Estimated by a model fitted to DFT

{"compound": "hafnon, HfSiO4", "system": "complex of substitutional Si on the Hf sublattice and Sr at a Si site", "method": "ML-estimated HSE06", "energy lowering upon pairing, Si_Hf(-1) + Sr_Si(-2) → Si_Hf–Sr_Si(-3) [eV]": 0.61}
{"compound": "4H-SiC", "space_group": "P63mc", "system": "Cu at an interstitial site and interstitial Li on neighbouring sites", "method": "ML-HSE06", "complex binding energy, Cu_i(-1) + Li_i(+1) → Cu_i–Li_i(0) [eV]": 1.29}